Machine-learning estimates, not calculations

Crystal & Theory & Remark & Separation work [J m-2] \\
\hline
Pd(001)/HfO$_2$(110) (polar orthorhombic hafnia type) interface & ML-r2SCAN+rVV10 & this method failed a lab check: a work of adhesion's change between two substrates & 1.62 \\